Estimated by a model fitted to DFT

With estimated HSE06, we obtain for the Fe_Hf-V_O pair in monoclinic HfO2 in P21/c (remark: shallow levels aren't counted) a transition level above valence band (+2/+1) of 0.64 eV.